Compound; Symmetry; Theory; Onset of direct absorption at 1 per μm [eV]
Cu3Mg2US6; C2/m; ML-r2SCAN shifted to the HSE06 gap; 1.95
Sn7ZrS8O32; Pca21; ML-r2SCAN+U shifted to the HSE06 gap; 4.29
Lu2OS2; Pnma; ML-r2SCAN shifted to the HSE06 gap; 3.67
C28H26N2O4Zr; C2; ML-r2SCAN+rVV10 shifted to the HSE06 gap; 3.52